Estimates for ideal, clean interfaces

compound & functional & remark & work of separation [J/m²] \\
\hline
Pm-3m Ni3Si(111) on R-3c Fe2O3(0001) & ML-r2SCAN+rVV10 & this method failed a lab check: work of separation & 1.9 \\
α-Ti3AlC2(0001) on a hexagonal GaN(10-10) substrate & ML-r2SCAN+rVV10 & this method failed a lab check: work of separation & 4 \\
hexagonal PtSn(10-11) on a hexagonal LaBr3(10-10) substrate & ML-r2SCAN+rVV10 & this method failed a lab check: work of separation & 0.5 \\
I4/mmm TiH2(112) on P63/mmc Ti(0001) & ML-r2SCAN+rVV10 & - & 3.3 \\
trigonal SnS2(0001) on a rhombohedral YOF(0001) substrate & ML-r2SCAN+rVV10 & - & 0.4 \\
Pm-3n Nb3Sn(110) on F-43m AlSb(110) & ML-r2SCAN+rVV10 & this method failed a lab check: work of separation & 3.2 \\
delafossite PtCoO2(01-12) on a cubic HoTl(110) substrate & ML-r2SCAN+rVV10 & - & 3.1 \\
Fm-3m LiCl(100) on Pnma SrCO3(101) & ML-r2SCAN+rVV10 & - & 0.4 \\